Machine-learning estimates for possibly hypothetical materials (not calculations):

At the ML-r²SCAN level, LaTa on amorphous Al2O3 with 7 O/nm² between them (remark: a learned potential made the glass; this method failed a lab check) shows an effective work function of 3.10 eV.
According to ML-r²SCAN, the amorphous ZrO2–crystalline Ti interface, with 7 interfacial O atoms per nm² (remark: a learned potential made the glass; this method failed a lab check) has an effective work function of 3.60 eV.
At the ML-r²SCAN level, the amorphous ZrO2–PtY interface (remark: a learned potential made the glass; this method failed a lab check) shows an effective work function of 3.61 eV.
According to ML-r²SCAN, the amorphous SiO2–ScSb interface (remark: a learned potential made the glass; this method failed a lab check) has an effective work function of 3.57 eV.
According to ML-r²SCAN, the amorphous Al2O3–Ta3Ba interface (remark: a learned potential made the glass; this method failed a lab check) has an effective work function of 3.27 eV.
According to ML-r²SCAN, Mo3Nb on amorphous ZrO2 with 2 O/nm² between them (remark: a learned potential made the glass; this method failed a lab check) has an effective work function of 3.99 eV.
According to ML-r²SCAN, the amorphous Al2O3–crystalline IrRu interface, with 7 interfacial O atoms per nm² (remark: a learned potential made the glass; this method failed a lab check) has an effective work function of 6.33 eV.
At the ML-r²SCAN level, the amorphous HfO2–crystalline Ag3Ti interface (remark: a learned potential made the glass; this method failed a lab check) shows an effective work function of 3.89 eV.
At the ML-r²SCAN level, crystalline Lu3Nb on amorphous ZrO2 (remark: a learned potential made the glass; this method failed a lab check) shows an effective work function of 3.50 eV.
According to ML-r²SCAN, the amorphous ZrO2–crystalline NbTi interface (remark: a learned potential made the glass; this method failed a lab check) has an effective work function of 3.64 eV.
According to ML-r²SCAN, the amorphous HfO2–crystalline ZrAlC2 interface (remark: a learned potential made the glass; this method failed a lab check) has an effective work function of 3.51 eV.
According to ML-r²SCAN, the amorphous ZrO2–crystalline Ti3ScN4 interface, with 2 interfacial O atoms per nm² (remark: a learned potential made the glass; this method failed a lab check) has an effective work function of 4.04 eV.
According to ML-r²SCAN, the amorphous Al2O3–Nb3Ir interface (remark: a learned potential made the glass; this method failed a lab check) has an effective work function of 3.94 eV.
According to ML-r²SCAN, the amorphous SiO2–CaMn interface (remark: a learned potential made the glass; this method failed a lab check) has an effective work function of 2.99 eV.
According to ML-r²SCAN, the amorphous SiO2–largely disordered TaRu interface (remark: a learned potential made the glass; this method failed a lab check) has an effective work function of 4.12 eV.
At the ML-r²SCAN level, the amorphous Al2O3–crystalline Ga3W interface (remark: a learned potential made the glass; this method failed a lab check) shows an effective work function of 4.14 eV.
According to ML-r²SCAN, the amorphous ZrO2–crystalline MoTiC2 interface (remark: a learned potential made the glass; this method failed a lab check) has an effective work function of 4.19 eV.
At the ML-r²SCAN level, the amorphous HfO2–Pd3Ti interface (remark: a learned potential made the glass; this method failed a lab check) shows an effective work function of 4.25 eV.
At the ML-r²SCAN level, the amorphous SiO2–BeHf interface (remark: a learned potential made the glass; this method failed a lab check) shows an effective work function of 3.71 eV.
According to ML-r²SCAN, Al3Pt on amorphous Al2O3 with 7 O/nm² between them (remark: a learned potential made the glass; this method failed a lab check) has an effective work function of 3.64 eV.
According to ML-r²SCAN, the amorphous Al2O3–Mg3Ti interface, with 4.5 interfacial O atoms per nm² (remark: a learned potential made the glass; this method failed a lab check) has an effective work function of 3.29 eV.
According to ML-r²SCAN, the amorphous ZrO2–Ta3Sc interface, with 4.5 interfacial O atoms per nm² (remark: a learned potential made the glass; this method failed a lab check) has an effective work function of 3.66 eV.
According to ML-r²SCAN, Ru3Ca on amorphous HfO2 with 7 O/nm² between them (remark: a learned potential made the glass; this method failed a lab check) has an effective work function of 3.81 eV.
At the ML-r²SCAN level, the amorphous Al2O3–crystalline HfNbC2 interface, with 4.5 interfacial O atoms per nm² (remark: a learned potential made the glass; this method failed a lab check) shows an effective work function of 3.82 eV.